Estimated by a model fitted to DFT

In2O3 in Ia-3, Sr migration by the vacancy mechanism, bixbyite, on In's site, paired with a vacancy of In, charge -4 by estimated HSE06 => migration barrier 2.25 eV
bulk 2H-MoS2 in P63/mmc, calcium interstitial migration, doubly positive by ML-estimated r2SCAN => migration barrier 1.42 eV
wurtzite AlN in P63mc, migration of the Cl_N–Va_N pair, triply positive by ML-estimated r2SCAN => migration barrier 4.57 eV
Si in Fd-3m, Br migration by the interstitial mechanism, diamond-cubic, charge -1 by ML-HSE06 => migration barrier 1.24 eV
zinc-blende ZnSe in F-43m, silicon interstitial migration, net charge +4 by estimated r2SCAN => migration barrier 1.93 eV
fcc Ir in Fm-3m, migration of the As_Ir–Va_Ir pair by ML-predicted r2SCAN => migration barrier 1.95 eV
wurtzite GaN in P63mc, migration of the Zr_Ga–Va_Ga pair, doubly negative by ML-estimated r2SCAN => migration barrier 2.37 eV
BeO in P63mc, Fe migration by the interstitial mechanism, wurtzite, charge +2 by ML-estimated HSE06 => migration barrier 1.41 eV
zinc-blende AlAs in F-43m, palladium interstitial migration, singly positive by ML-HSE06 => migration barrier 0.34 eV
fluorite-type NiSi2 in Fm-3m, fluorine interstitial migration by surrogate r2SCAN => migration barrier 0.71 eV
rhombohedral LiTaO3 in R3c, nickel interstitial migration, singly positive by surrogate r2SCAN => migration barrier 1.16 eV
BN in F-43m, Ba migration by the vacancy mechanism, zinc-blende, on B's site, paired with a vacancy of B, charge -4 by ML-estimated r2SCAN => migration barrier 3.77 eV
zinc-blende ZnTe in F-43m, hafnium interstitial migration, doubly positive by ML-r2SCAN => migration barrier 1.46 eV
fluorite-type CaF2 in Fm-3m, platinum interstitial migration, doubly positive by ML-r2SCAN => migration barrier 2.09 eV
rutile SnO2 in P42/mnm, germanium interstitial migration, net charge 0 by estimated r2SCAN => migration barrier 0.71 eV
zinc-blende ZnS in F-43m, bromine interstitial migration, singly positive by ML-estimated HSE06 => migration barrier 0.72 eV
zinc-blende InP in F-43m, rhenium interstitial migration, triply positive by surrogate r2SCAN => migration barrier 1.45 eV
4H-SiC in P63mc, migration of the Au_C–Va_C pair, singly positive by ML-HSE06 => migration barrier 4.11 eV
bcc Nb in Im-3m, migration of the Al_Nb–Va_Nb pair by estimated r2SCAN => migration barrier 0.99 eV
zinc-blende GaSb in F-43m, sulfur interstitial migration, doubly negative by surrogate HSE06 => migration barrier 1.22 eV
rock-salt MgO in Fm-3m, carbon interstitial migration, doubly negative by ML-r2SCAN => migration barrier 2.23 eV
monoclinic HfO2 in P21/c, carbon interstitial migration, doubly positive by ML-predicted r2SCAN => migration barrier 1.31 eV
corundum Al2O3 in R-3c, chromium interstitial migration, singly positive by estimated r2SCAN => migration barrier 3.26 eV
ordered crystalline InGaZnO4 in P2/m, boron interstitial migration, singly negative by surrogate r2SCAN => migration barrier 1.65 eV
zinc-blende GaP in F-43m, arsenic interstitial migration, singly positive by ML-predicted r2SCAN => migration barrier 0.61 eV
GeO2 in P3121, C migration by the interstitial mechanism, α-quartz, charge 0 by ML-estimated HSE06 => migration barrier 1.53 eV
rock-salt TaC in Fm-3m, migration of the Ag_Ta–Va_Ta pair by surrogate r2SCAN => migration barrier 4.33 eV
bulk 2H-WSe2 in P63/mmc, vanadium interstitial migration, doubly positive by ML-estimated r2SCAN => migration barrier 1.48 eV
zinc-blende GaAs in F-43m, migration of the C_Ga–Va_Ga pair, doubly negative by surrogate r2SCAN => migration barrier 2.74 eV
tetragonal ZrO2 in P42/nmc, niobium interstitial migration, triply positive by surrogate r2SCAN => migration barrier 2.29 eV
HfSiO4 in I41/amd, Br migration by the interstitial mechanism, zircon-type, charge +3 by ML-r2SCAN => migration barrier 1.08 eV
garnet Y3Al5O12 in Ia-3d, sulfur interstitial migration, doubly positive by ML-r2SCAN => migration barrier 0.94 eV